ML-HSE06 predicts that monoclinic LiBiF<sub>4</sub> (space group C2/c) has an electronic dielectric constant of 2.75.

ML-r2SCAN predicts that Ba2ZnAgWAuO8 (space group P1) has an ε<sub>∞</sub> (r2SCAN) of 4.87.

ML-r2SCAN predicts that triclinic Cs<sub>11</sub>Cu<sub>3</sub>Sn<sub>13</sub>Au<sub>2</sub> (space group P1) has an ε<sub>∞</sub> (r2SCAN) of 8.3.

ML-HSE06 gives rhombohedral YLuO<sub>3</sub> (space group R-3c) an electronic dielectric constant of 3.69.

ML-r2SCAN gives NaTeO3 (space group P21/c) an electronic dielectric constant of 3.97.

ML-r²SCAN and r²SCAN+rVV10 gives triclinic MgAs<sub>2</sub>F<sub>12</sub> (space group P-1) an electronic dielectric constant of 2.04.

ML-r²SCAN and r²SCAN+rVV10 gives C12H18Br2 (space group P21/c) an electronic dielectric constant of 2.80.

ML-PBEsol+U predicts that monoclinic Na<sub>2</sub>NiF<sub>6</sub> (space group P2<sub>1</sub>/c) has an electronic dielectric constant of 2.58.

ML-r2SCAN predicts that MgAl2SnN4 (space group I-42m) has an electronic dielectric constant of 4.88.

ML-r2SCAN gives triclinic Sr<sub>3</sub>MoO<sub>6</sub> (space group P1) an electronic dielectric constant of 4.04.

ML-r2SCAN predicts that monoclinic AuScS<sub>2</sub> (space group C2/c) has an electronic dielectric constant of 7.99.

ML-r2SCAN predicts that rhombohedral La<sub>7</sub>Ta<sub>3</sub>W<sub>4</sub>O<sub>30</sub> (space group R3) has an electronic dielectric constant of 4.69.

ML-r2SCAN predicts that monoclinic LiSrCaMg<sub>2</sub>AlN<sub>4</sub> (space group P2/m) has an ε<sub>∞</sub> (r2SCAN) of 5.09.

ML-r2SCAN gives LiGe2P3PbO13 (space group P3) an electronic dielectric constant of 3.16.

ML-r2SCAN gives monoclinic Nd<sub>2</sub>Mo<sub>3</sub>O<sub>12</sub> (space group C2/c) an ε<sub>∞</sub> (r2SCAN) of 3.88.

ML-r2SCAN predicts that tetragonal Ba<sub>3</sub>GeO<sub>5</sub> (space group P4/mmm) has an ε<sub>∞</sub> (r2SCAN) of 3.69.

ML-HSE06 predicts that monoclinic FeGeTaO<sub>6</sub> (space group Pm) has an electronic dielectric constant of 4.85.

ML-r2SCAN predicts that monoclinic SrLa<sub>2</sub>F<sub>8</sub> (space group C2/m) has an ε<sub>∞</sub> (r2SCAN) of 2.54.

ML-r²SCAN and HSE06 predicts that orthorhombic Mg<sub>3</sub>Zn<sub>3</sub>Hg<sub>2</sub>Te<sub>8</sub> (space group Pmn2<sub>1</sub>) has an electronic dielectric constant of 6.90.

ML-HSE06 predicts that rhombohedral Rh<sub>3</sub>RuO<sub>6</sub> (space group R3) has an electronic dielectric constant of 10.3.

ML-r2SCAN gives trigonal BiCdF<sub>6</sub> (space group P-31c) an electronic dielectric constant of 2.80.

ML-r2SCAN predicts that K9Ti5ON9 (space group Ima2) has an ε<sub>∞</sub> (r2SCAN) of 4.49.

ML-r2SCAN gives rhombohedral Li<sub>2</sub>SO<sub>4</sub> (space group R-3) an electronic dielectric constant of 2.20.

ML-HSE06 predicts that orthorhombic Tb<sub>3</sub>AlS<sub>6</sub> (space group Cmc2<sub>1</sub>) has an electronic dielectric constant of 5.53.

ML-r2SCAN gives monoclinic Cs<sub>4</sub>Er<sub>12</sub>Mg<sub>2</sub>Re<sub>3</sub>Br<sub>20</sub> (space group C2/c) an ε<sub>∞</sub> (r2SCAN) of 5.63.

ML-r2SCAN predicts that orthorhombic Ca<sub>2</sub>La<sub>2</sub>O<sub>5</sub> (space group Pnma) has an electronic dielectric constant of 3.89.

ML-r2SCAN gives monoclinic Mg<sub>15</sub>Be<sub>5</sub>PoTe<sub>16</sub>Se<sub>3</sub> (space group Cc) an ε<sub>∞</sub> (r2SCAN) of 5.39.

ML-r2SCAN gives triclinic Ag<sub>8</sub>Hg<sub>3</sub>Ge<sub>4</sub>WO<sub>16</sub> (space group P1) an ε<sub>∞</sub> (r2SCAN) of 5.66.

ML-r2SCAN predicts that triclinic CaMgSb<sub>3</sub>O<sub>6</sub>F (space group P-1) has an electronic dielectric constant of 3.89.

ML-r2SCAN predicts that monoclinic BaSr<sub>2</sub>Nb<sub>6</sub>Cl<sub>20</sub> (space group P2<sub>1</sub>/m) has an ε<sub>∞</sub> (r2SCAN) of 4.42.

ML-LDA gives monoclinic Ga<sub>24</sub>TiSi<sub>5</sub>O<sub>48</sub> (space group P2/m) an electronic dielectric constant of 3.62.

ML-r²SCAN+rVV10 and HSE06 predicts that monoclinic C<sub>6</sub>H<sub>4</sub>I<sub>2</sub>N<sub>2</sub>NiO (space group P2/c) has an electronic dielectric constant of 3.64.